| Compound | Space group | Functional | Hole effective mass along the c axis [mₑ] |
|---|---|---|---|
| rhombohedral HgAgSeI | R3m | ML-r²SCAN+rVV10 | 2.4 |
| monoclinic gold scandium sulfide AuScS2 | C2/c | ML-DFT (r2SCAN) | 0.4 |
| orthorhombic cesium arsenide CsAs5 | Pmc21 | ML-r²SCAN+rVV10 | 1.3 |
| trigonal MoLa2Te6O18 | P3c1 | ML-r²SCAN+rVV10 | 8 |
| monoclinic lanthanum niobium oxide La5Nb2O12 | C2/m | ML-DFT (r2SCAN) | 8 |
| Sr3Si2 | P43212 | ML-DFT (r2SCAN) | 2.4 |
| rhombohedral ZrGeF6 | R-3 | ML-r²SCAN+U | 1.6 |
| monoclinic barium lanthanum phosphide Ba3LaP3 | P21/c | ML-r²SCAN+rVV10 | 1.4 |
| Sn4GeSe5 | I4 | ML-DFT (r2SCAN) | 0.25 |
| orthorhombic rubidium lithium titanium selenide Rb2Li2TiSe4 | C222 | ML-r²SCAN+rVV10 | 0.9 |
| Cu2C3As3H3I2 | Cmc21 | ML-DFT (r2SCAN) | 1.2 |
| Mg2ZnCrN4 | I-42m | ML-DFT (r2SCAN) | 2.1 |
| monoclinic barium lanthanum tungsten oxide BaLa2WO7 | P21/c | ML-DFT (r2SCAN) | 7 |
| Zn2GeTe4 | P-4m2 | ML-DFT (r2SCAN) | 0.5 |
| orthorhombic calcium beryllium sulfide Ca4BeS5 | Immm | ML-DFT (r2SCAN) | 1.3 |
| tetragonal sodium copper fluoride Na6CuF8 | I4/mmm | ML-DFT (r2SCAN) | 10 |